| Formula | Symmetry | System | Theory | Remark | Result |
|---|---|---|---|---|---|
| calcium cyanamide (112̄0)/potassium niobate (010) interface, lattice match 2 | - | - | ML-r2SCAN+rVV10 | this method failed a lab check | work of separation 1.03 J/m² |
| hexagonal gold | P6/mmm, no. 191 | dilute P solute | ML-r²SCAN | - | heat of solution from its element 1.31 eV |
| tetragonal YZn₄AsSe₂I₄ (101) surface | I4̄2m, no. 121 | from the bulk band edges | ML-r2SCAN+rVV10 | - | ionization energy 5.89 eV |
| monoclinic Rb₂CaZnCl₆ | P2₁, no. 4 | - | ML-r2SCAN+rVV10 | - | mean electron mass 0.50 m_e |
| CuAu(101) on Ta-ended tantalum nitride (101̄1) (tungsten carbide structure) | - | - | ML-r2SCAN+rVV10 | this method failed a lab check | work of separation 3.59 J/m² |
| monoclinic C₁₇H₁₅ClO | C2, no. 5 | - | ML-r2SCAN+rVV10 | - | hole mass 9.5 m_e |
| orthorhombic Be₄SiN₄ | Pmm2, no. 25 | - | ML-r²SCAN | without LO-TO splitting | top optical phonon 995 cm-1 |
| orthorhombic Pt₂TiSi (102) surface | Pnma, no. 62 | - | ML-r²SCAN | - | surface energy 1.81 J/m2 |
| bcc tantalum metal | - | dilute Co solute | ML-r²SCAN | - | heat of solution from its element 0.29 eV |
| rhombohedral Y₃Se₄ | R3m, no. 160 | - | ML-rev-vdW-DF2 | - | energy of formation -1.88 eV/atom |
| Sc3AlNiMoC4 | R-3m | - | ML-r²SCAN | - | shear modulus 105 GPa |
| NbBAlOx glass (Nb:B:Al = 41:35:24) | - | - | ML-r2SCAN+rVV10 | a learned potential made the glass | Young's modulus 66 GPa |